Output of a DFT surrogate for known or invented materials (not simulated directly).

Task: estimate the ML-r2SCAN meta-GGA result for tetragonal SnAl3Co3 (space group P4/mmm, No. 123).
Answer: lowest of the three principal unscreened plasma energies 3.43 eV

Q: What does ML-r2SCAN meta-GGA give for orthorhombic CoAsTe (space group Pmn21, No. 31)?
A: The lowest of the three principal unscreened plasma energies is 1.62 eV.

Q: What does ML-r2SCAN meta-GGA give for tetragonal Gd2Nb2GeZn (space group P4mm, No. 99)?
A: The lowest of the three principal unscreened plasma energies is 1.80 eV.

Q: What does ML-r2SCAN meta-GGA give for ScAgSn (space group P-3)?
A: The lowest of the three principal unscreened plasma energies is 1.28 eV.

Task: estimate the ML-r²SCAN+rVV10 result for tetragonal Bi5PAu4 (space group I4/mmm, No. 139).
Answer: lowest of the three principal unscreened plasma energies 5.12 eV

Task: estimate the ML-r2SCAN meta-GGA result for orthorhombic Sn3La4 (space group Immm, No. 71).
Answer: lowest of the three principal unscreened plasma energies 1.13 eV

Q: What does ML-r²SCAN+rVV10 give for rhombohedral La8SbBi3S4 (space group R-3m, No. 166)?
A: The lowest of the three principal unscreened plasma energies is 2.72 eV.

Q: What does ML-r2SCAN meta-GGA give for tetragonal AuIrSr4 (space group P4/mmm, No. 123)?
A: The lowest of the three principal unscreened plasma energies is 1.46 eV.